Estimates, from a fitted model

Columns: ML-estimated room-temperature thermal conductivity [W/(cm K)]; ML-estimated volume per atom [Å³ per atom]
ZnBiSbSe: 0.0122, 28
Mn₃Hf₂Te₆: 0.0122, 26
MnBr (space group F4̄3m, no. 216): 0.0265, 25
SSnPt: 0.063, 19.1
TeTl₂Se₆: 0.00485, 28
ZrH₄ (space group C2/c, no. 15): 0.122, 7.9
Cd₂Si (space group Fm3̄m, no. 225): 0.105, 22
YPdGe: 0.133, 19.1
BiPt₂Rb₄KSe₆: 0.0058, 31
CuGaNd₃S₇: 0.0108, 22
Pb₂Cs₁₁I₁₅: 0.00357, 51
Lu₂Er₂Y₂Ge₆O₂₁: 0.0322, 13.2
MgSnPAs: 0.0465, 26
Bi₂Mn₃Mg₂DyP₁₂: 0.0200, 18.2
CsYW₂O₈: 0.0252, 14.1
InPPd: 0.0411, 17.5
Na₀.₀₅Li₀.₉₅O₁.₈₇ (space group I4/mmm, no. 139): 0.0268, 9.5
Zn₀.₈Mg₀.₂Se (space group P6₃mc, no. 186): 0.0408, 23
Sr3Cd3Ga2Te9: 0.0058, 32
Mn₂KS₃: 0.0249, 23
Sn₂GaBi₃Se₈: 0.0058, 27
Y₃Se₄Cl: 0.0152, 25
ScGeBi₃: 0.078, 27
Tl₃Be₂CaSb₅: 0.0116, 27